None of the values below was calculated or measured; each is a machine-learned estimate of what the named method would yield. Some random noise has been added.

When potassium(110) deposited over Cl at 1.67 monolayer coverage on dinickel silicide (100) (Co2Si structure) (remark: not checked against measurements) is treated with ML-estimated r2SCAN, the relaxed separation work (lower of the values for leaving the impurity on the film or on the substrate) is about 0.8 J/m².
System: cadmium(0001) on silicon carbide (110) (zinc blende structure) with H at 13.1 atoms per nm² between them (remark: not checked against measurements); functional: ML-estimated r2SCAN; interfacial work of separation: 0.02 J/m².
The table lists the ML-estimated r2SCAN+rVV10 work of separation for a layer of bismuth(0001) on a substrate of dimolybdenum nitride (100) (anti-anatase structure) with H at 11.9 atoms per nm² sandwiched between them (remark: this method has passed no lab check, and failed one on pairs that react) as about 0.3 J/m².
We report the ML-estimated r2SCAN+rVV10 interfacial work of separation (both surfaces relaxed, impurity retained by the one that binds it more strongly) for iridium(001) on palladium silicide (0001) (Fe2P structure) with 1.4e15 atoms/cm² of Si between them (remark: this method has passed no lab check, and failed one on pairs that react) as 3.26 J/m².
For aluminum(001) on hafnium carbide (110) (rock salt structure) with C at 2/3 monolayer coverage between them (remark: this method has passed no lab check, and failed one on pairs that react), ML-estimated r2SCAN+rVV10 gives the relaxed separation work (lower of the values for leaving the impurity on the film or on the substrate) as 2.4 J/m².
Property: relaxed adhesion energy (work per area to split the interface, minimized over which surface keeps the impurity); system: a layer of molybdenum(110) on a substrate of aluminum phosphate (10-12) (berlinite structure) with 8.9e14 atoms/cm² of Al sandwiched between them (remark: this method failed a lab check: a work of adhesion's change between two substrates); ML-estimated r2SCAN+rVV10 value: 1.4 J/m².
Checked the ML-estimated r2SCAN+rVV10 work of separation after relaxation for titanium aluminide (101) on hafnium oxide (-111) (baddeleyite structure) with 0.25 ML of H where the two meet (remark: this method failed a lab check: a work of adhesion's change between two substrates) and got 1.3 J/m².
Next is the iridium(001)/palladium silicide (10-11) (Fe2P structure) stack with Mg at 0.44 monolayer coverage between the layers (remark: not checked against measurements), where ML-estimated r2SCAN puts the relaxed separation energy per unit area at 2.59 J/m².
As for the interface between copper(001) and yttrium oxyfluoride (0001) (rhombohedral oxyfluoride structure) containing 1.1e15 atoms/cm² of S (remark: not checked against measurements), the relaxed work of adhesion with ML-estimated r2SCAN comes out at about 0.01 J/m².
Within the ML-estimated r2SCAN approximation, the interfacial work of separation for the titanium nitride (001)/Ti-ended titanium aluminum carbide 312 (0001) (312 MAX structure) boundary decorated with B impurities at 1.0e15 cm⁻² (remark: not checked against measurements) takes the value 2.2 J/m².
At the ML-estimated r2SCAN+rVV10 level, the work of separation (relaxed, with the impurity staying on whichever surface gives the lower energy) for scandium(0001) on B-ended hafnium diboride (0001) (aluminium diboride structure) with a sheet density of 8.4e14 C atoms per cm² trapped beneath the film (remark: this method has passed no lab check, and failed one on pairs that react) is 4.2 J/m².
The relaxed interfacial work of separation obtained with ML-estimated r2SCAN+rVV10 for tungsten(110) on B-ended dimolybdenum boride (001) (CuAl2 structure) with a sheet density of 3.3e14 O atoms per cm² between them (remark: this method has passed no lab check, and failed one on pairs that react) is 3.67 J/m².
In this work, the relaxed interfacial work of separation for molybdenum(110) deposited over Si impurities at 2.7e14 cm⁻² on tantalum(V) nitride (110) (pseudobrookite structure) (remark: this method failed its lab check) at the ML-estimated r2SCAN+rVV10 level is 2.10 J/m².
Within the ML-estimated r2SCAN+rVV10 approximation, the relaxed film-substrate work of separation for molybdenum(110) in contact with Si-ended cobalt monosilicide (111) (FeSi structure) across an interface containing O at a coverage of 0.93 ML (remark: this method has passed no lab check, and failed one on pairs that react) takes the value about 1.6 J/m².
For the relaxed separation work of the indium(101)/Al-ended Ti2AlN(0001) (211 MAX structure) junction incorporating 1.0e15 Mg atoms per square centimetre (remark: not checked against measurements), ML-estimated r2SCAN yields 1.1 J/m².
As for silver(111)/nickel germanide (111) (MnP structure) with Cl at a dose of 7.4e14 cm^-2 between film and substrate (remark: not checked against measurements), the work of separation with ML-estimated r2SCAN comes out at 0.4 J/m².
ML-estimated r2SCAN puts the relaxed separation energy per unit area for Si-ended titanium silicon carbide (0001) (312 MAX structure) coated with AgMg(110), with B at a coverage of 1/2 ML at the boundary (remark: not checked against measurements) at 1.5 J/m².
